In place of calculations or measurements, all entries below give a machine-learned model's estimate of what the named method would yield. Some random noise has been added.

For the vanadium interstitial and the F_i defect on neighbouring sites in zinc-blende GaSb, estimated HSE06 gives the pair dissociation energy (energy needed to split the neutral pair into isolated neutral defects) as 1.68 eV.
With exchange and correlation described by estimated HSE06, the pairing energy (isolated neutral defects minus neutral pair, positive if bound) for the first-neighbour pair formed by interstitial Hf and the S interstitial in litharge-type SnO is 0.9 eV.
Within the estimated HSE06 approximation, the binding energy (energy released when two neutral defects form a neutral pair) for substitutional Cr on the Mo site with a single Si atom replacing S as its nearest neighbour in monolayer MoS2 takes the value 1.1 eV.
With exchange and correlation described by estimated HSE06, the pair binding strength (energy by which the neutral pair lies below its separate neutral constituents) for a defect pair in rutile GeO2 with Bi at a site normally held by O next to Sb substituting for O is -0.33 eV.
Entry for Si3N4 with interstitial Cr sitting right next to interstitial Na: estimated HSE06 neutral complex binding energy = about 1.6 eV.
